Surrogate-model predictions

Compound, Space group, System, Theory, Remark, Result
cubic Y2O3, -, pair made of oxygen-site fluorine and yttrium-site copper, surrogate HSE06, -, binding energy (positive if they attract) (Fermi level at mid-gap) 1.23 eV
wurtzite AlN, -, pair made of aluminum-site tin and nitrogen-site phosphorus, ML-predicted HSE06, shallow levels aren't counted, transition level below conduction band (+2/+1) 5.36 eV
baddeleyite-type HfO2, -, pair made of hafnium-site niobium and hafnium-site beryllium, ML-estimated HSE06, -, binding energy (positive if they attract) (Be_Hf(+1) + Nb_Hf(+1) → Be_Hf–Nb_Hf(+2)) 0.17 eV
GeO2, P3121, "Mn migration by the interstitial mechanism, α-quartz, charge +4", ML-HSE06, -, migration barrier 0.74 eV
SiO2, P3221, "migration of the zinc interstitial, α-quartz, charge state +1", ML-estimated r²SCAN, -, migration barrier 0.1 eV
C, Fd-3m, pair made of substitutional tungsten and substitutional palladium, surrogate HSE06, -, binding energy (positive if they attract) (Pd_C(-2) + W_C(0) → Pd_C–W_C(-2)) 3.61 eV
InP, F-43m, "vacancy-mediated aluminum diffusion on the indium sublattice, zinc-blende, charge state -3", ML-predicted r²SCAN, -, migration barrier 2.26 eV
Ga2O3, C2/m, "He migration by the interstitial mechanism, β-phase, charge 0", estimated HSE06, -, migration barrier 0.37 eV
4H-SiC, P63mc, pair made of silicon-site platinum and carbon-site hafnium, ML-HSE06, -, binding energy (positive if they attract) (Hf_C(0) + Pt_Si(-1) → Hf_C–Pt_Si(-1)) 1.41 eV
beta-Si3N4, P63/m, pair made of an interstitial sodium atom and nitrogen-site carbon, ML-estimated HSE06, -, binding energy (positive if they attract) (C_N(0) + Na_i(+1) → C_N–Na_i(+1)) 0.11 eV
diamond-cubic Ge, -, pair made of substitutional zinc and substitutional carbon, ML-estimated HSE06, -, binding energy (positive if they attract) (C_Ge(0) + Zn_Ge(-2) → C_Ge–Zn_Ge(-2)) 0.4 eV
rutile TiO2, -, pair made of an interstitial hydrogen atom and an interstitial cobalt atom, surrogate HSE06, shallow levels aren't counted, transition level above valence band (+4/+3) 1 eV
CdTe, F-43m, "Ge migration by the vacancy mechanism, zinc-blende, on Cd's site, paired with a vacancy of Cd, charge -2", surrogate r²SCAN, -, migration barrier 1.58 eV
2H-WS2, -, pair made of tungsten-site hafnium and tungsten-site carbon, surrogate HSE06, -, binding energy (positive if they attract) (C_W(-1) + Hf_W(-2) → C_W–Hf_W(-3)) -0.3 eV
diamond cubic Si, Fd-3m, pair made of substitutional zinc and substitutional palladium, surrogate HSE06, -, binding energy (positive if they attract) (Pd_Si(0) + Zn_Si(-1) → Pd_Si–Zn_Si(-1)) 1.36 eV
hexagonal BN, -, pair made of nitrogen-site sulfur and a nitrogen antisite on the boron site, ML-HSE06, shallow levels aren't counted, transition level above valence band (+2/+1) 0.07 eV
monoclinic ZrO2, P21/c, In on Zr's site next to Sr on Zr's site, ML-estimated HSE06, shallow levels aren't counted, transition level above valence band (0/-1) 0.74 eV
ZnS, F-43m, "vacancy-mediated yttrium diffusion on the zinc sublattice, zinc-blende, charge state -1", ML-estimated r²SCAN, -, migration barrier 1.71 eV
alpha-Al2O3, -, pair made of an interstitial fluorine atom and aluminum-site yttrium, surrogate HSE06, -, binding energy (positive if they attract) (Y_Al(0) + F_i(0) → Y_Al–F_i(0)) 0.72 eV
GaSb, F-43m, "migration of the sulfur interstitial, zinc-blende, charge state 0", estimated r²SCAN, -, migration barrier 0.75 eV
GaN, P63mc, "Li migration by the vacancy mechanism, wurtzite, on Ga's site, paired with a vacancy of Ga, charge -5", ML-estimated r²SCAN, -, migration barrier 1.93 eV
zinc-blende SiGe, F-43m, "Au on Si's site next to P on Ge's site, an ordered alloy", ML-predicted HSE06, -, binding energy (positive if they attract) (Au_Si(-2) + P_Ge(+1) → Au_Si–P_Ge(-1)) 1.14 eV
CaF2, Fm-3m, pair made of an interstitial cobalt atom and calcium-site rhenium, ML-estimated HSE06, -, binding energy (positive if they attract) (Re_Ca(+2) + Co_i(+1) → Re_Ca–Co_i(+3)) -0.27 eV
SnO2, P42/mnm, "migration of the antimony interstitial, rutile, charge state +1", estimated r²SCAN, -, migration barrier 0.81 eV